README: all listed values are machine-learned estimates of what the stated method would give and should not be cited as calculations or measurements. Some random noise has been added.

The entry for the first-neighbour pair formed by the Al interstitial and one Hf atom in an interstitial position in La2O3 records the surrogate HSE06 pair stabilization energy (energy saved by combining two neutral defects into a neutral complex) as about -0.1 eV.
Here the association energy (energy released on pairing, with all species neutral) for the first-neighbour pair formed by substitutional Ba on the Zr site and Sb substituting for Zr in ZrO2 is given by surrogate HSE06 as 4.6 eV.
We report the surrogate HSE06 pair stabilization energy (energy saved by combining two neutral defects into a neutral complex) for a pair of adjacent defects in BAs (F-43m) comprising Zn at a site normally held by B and the Ru interstitial as about 2.58 eV.
With surrogate HSE06, the association energy (energy released on pairing, with all species neutral) for the Pd_i defect as a nearest neighbour of one Ag atom in an interstitial position in Al2O3 (C2/m) is -0.1 eV.
For Te on the O sublattice as a nearest neighbour of the Ba-on-Si substitution in α-quartz SiO2, surrogate HSE06 gives the binding energy (separated minus paired, all defects neutral) as 4.7 eV.
Note that the surrogate HSE06 pair binding energy (neutral charge states, negative if unbound) for the Pd interstitial and an interstitial F atom in adjacent positions in the Hf0.5Zr0.5O2 in hafnia's polar orthorhombic form, with Hf and Zr in alternate (001) planes lattice is about 4.3 eV.
As for the nearest-neighbour configuration of substitutional Bi on the B site and C occupying one N site in BN (P63/mmc), the pair stabilization energy (energy saved by combining two neutral defects into a neutral complex) with surrogate HSE06 comes out at 3.75 eV.
The surrogate HSE06 prediction for the neutral-pair binding energy of one O atom in an interstitial position paired with an interstitial Pd atom at nearest-neighbour distance in Sc2O3 (Ia-3) is about 3.41 eV.
